ML-r2SCAN+rVV10 gives YAuSe2Cl2O6 (space group P-1) a ΔEf of -1.43 eV/atom. ML-r2SCAN meta-GGA predicts that Ca2Pt2Mg (space group Immm) has a ΔEf of -0.94 eV/atom. ML-r2SCAN meta-GGA predicts that AcPtPb (space group P-62m) has a ΔEf of -0.98 eV/atom. ML-r2SCAN meta-GGA gives Ru5C2N3 (space group P-3m1) a ΔEf of 0.08 eV/atom. ML-r2SCAN meta-GGA gives GaPt6N (space group R-3m) a ΔEf of -0.06 eV/atom. ML-HSEsol gives Na3NbZn2P4 (space group I-42m) a ΔEf of -0.47 eV/atom. ML-r2SCAN meta-GGA gives LaUZn2 (space group Pmmn) a ΔEf of -0.18 eV/atom. ML-r2SCAN meta-GGA gives Zr3CTe (space group Cmcm) a ΔEf of -0.88 eV/atom. ML-r2SCAN meta-GGA predicts that Li8TlY2InO12 (space group P2) has a ΔEf of -2.15 eV/atom. ML-r2SCAN meta-GGA gives ThNiPN (space group P4/nmm) a ΔEf of -1.43 eV/atom. ML-r2SCAN+rVV10 gives Ba2NdN2 (space group Immm) a ΔEf of -0.88 eV/atom. ML-r2SCAN meta-GGA gives BaB4O7 (barium tetraborate) (space group P2/c) a ΔEf of -2.78 eV/atom. ML-HSE06 hybrid DFT gives RbZnInMoN4 (space group Pc) a ΔEf of -0.18 eV/atom. ML-r2SCAN meta-GGA predicts that Ca2TiCo4Si3 (space group P-4m2) has a ΔEf of -0.42 eV/atom. ML-r2SCAN meta-GGA gives Ge3As2Te6 (space group R-3m) a ΔEf of 0.00 eV/atom. ML-r2SCAN+rVV10 gives Ba4GePdO8 (space group R-3) a ΔEf of -2.38 eV/atom. ML-PBE0 predicts that HfAl4Bi4O14 (space group P-1) has a ΔEf of -2.31 eV/atom. ML-r2SCAN meta-GGA predicts that Mn3Se2S4 (space group Pbca) has a ΔEf of -0.72 eV/atom. ML-r2SCAN meta-GGA predicts that Sc2CuZn (space group P4/mmm) has a ΔEf of -0.33 eV/atom. ML-r2SCAN+U gives KFe3CuCl10 (space group P-3) a ΔEf of -1.15 eV/atom. ML-r2SCAN meta-GGA gives Cs2Na4Zn2O5 (space group C2/m) a ΔEf of -1.43 eV/atom. ML-r2SCAN meta-GGA predicts that Hf2Fe8BC3 (space group Cm) has a ΔEf of -0.13 eV/atom. ML-r2SCAN meta-GGA gives Ta3As (space group I-4) a ΔEf of -0.41 eV/atom. ML-r2SCAN meta-GGA predicts that Y5Si4Zn (space group P4/mmm) has a ΔEf of -0.70 eV/atom.